Estimates for ideal, clean interfaces

- TiN(100) deposited on Pt2Si(101): ML-estimated r2SCAN+rVV10 work of separation 1.82 J/m²
- YPt3(110) deposited on CaCrO4(101): ML-estimated r2SCAN+rVV10 (remark: this method failed a lab check: work of separation) work of separation 1.94 J/m²
- NbPd3(112) deposited on Ti3Al(0001): ML-estimated r2SCAN+rVV10 work of separation 4.66 J/m²
- CuAu3(100) deposited on BaHfN2(001): ML-estimated r2SCAN+rVV10 (remark: this method failed a lab check: work of separation) work of separation 1.55 J/m²
- NiAs(10-10) deposited on Sr3GeO(100): ML-estimated r2SCAN+rVV10 (remark: this method failed a lab check: work of separation) work of separation 1.62 J/m²
- AcOCl(001) deposited on SrF2(110): ML-estimated r2SCAN+rVV10 work of separation 0.46 J/m²
- Re(0001) deposited on NdBO3(011): ML-estimated r2SCAN+rVV10 (remark: this method failed a lab check: work of separation) work of separation 1.08 J/m²
- TaAs(001) deposited on Mo2N(101): ML-estimated r2SCAN+rVV10 work of separation 4.54 J/m²
- Pn-3m SiC2N4(110) on Fm-3m CaF2(110): ML-estimated r2SCAN+rVV10 work of separation 0.4 J/m²
- TbZn(111) deposited on PdAs2(111): ML-estimated r2SCAN+rVV10 work of separation 3.54 J/m²
- NbIr(100) deposited on tetragonal YSi2(103): ML-estimated r2SCAN+rVV10 work of separation 4.28 J/m²
- Mo3Si(100) deposited on KCl(100): ML-estimated r2SCAN+rVV10 (remark: this method failed a lab check: work of separation) work of separation 0.6 J/m²
- Cu(100) deposited on CuBS2(110): ML-estimated r2SCAN+rVV10 (remark: this method failed a lab check: work of separation) work of separation 1.18 J/m²
- TmIn3(110) deposited on AuZn(100): ML-estimated r2SCAN+rVV10 work of separation 2.3 J/m²
- cubic TaN(100) deposited on ZrSi2(021): ML-estimated r2SCAN+rVV10 work of separation 2.13 J/m²
- AuSn(10-10) deposited on hexagonal NbN(10-10): ML-estimated r2SCAN+rVV10 work of separation 1.04 J/m²